Estimates from a network trained on simulations for possibly hypothetical materials (not simulated directly):

CaPdTeO6 in P-1, #2, 300 K by ML-r2SCAN → frequency at 50% cumulative lattice thermal conductivity 78.5 cm-1
Hg2PdPt in P6/mmm, #191 by ML-r2SCAN → bandgap calculated with spin–orbit coupling (SOC) 0.00 eV
Ca4ZrHf3Ge4O20 in P-1, #2 by ML-r²SCAN shifted to the HSE06 gap → direct optical absorption onset E_onset at 1 μm⁻¹ 6.05 eV
PtRhO4 in I41md, #109 by ML-r2SCAN → minimum plasma frequency 1.81 eV